Surrogate-model predictions for real and hypothetical materials (not first-principles results):

The (001) surface of Fe3Ti2Hf in P4/mmm was studied in ML-r2SCAN meta-GGA, where its work function equals 3.31 eV.

A Mg_Ga center in RuGaO3 in P21/c was studied in ML-HSE06 hybrid DFT (remark: further charges may be stable), where its transition level above valence band (0/-1) equals 0.31 eV.

lanthanum dicarbide/AlGaN2(0001) was studied in ML-r²SCAN with HSE06 band edges (remark: this method failed a lab check), where its electron barrier equals 0.77 eV.

Within ML-HSE06 hybrid DFT, glassy S0.37Te0.36Si0.27 (remark: a learned potential made the glass) is found to have a predicted gap without tail states of 2.24 eV.

Within ML-RPBE, the (0001) surface of Co7Mg2Er3 in R-3m is found to have an adsorption energy of H by RPBE of -0.58 eV.

Within ML-r2SCAN meta-GGA, the MoW/a-Al2O3 interface (remark: a learned potential made the glass; this method failed a lab check) is found to have an effective work function of 4.00 eV.

Co3MnGe4 in R3 was studied in ML-r2SCAN meta-GGA, where its formation energy equals -0.02 eV per atom.

ScBi3Te6 in R3m was studied in ML-r²SCAN+rVV10, where its mean lattice thermal conductivity with one isotope of each element at 300 K by the Boltzmann equation in r2SCAN equals 1.46 W/(m K).